{"formula": "amorphous Ti56Ta22Pb17Al5 oxide", "xc": "ML-r2SCAN+rVV10", "remark": "a learned potential made the glass", "mass density ρ_m [g/cm3]": 5.9}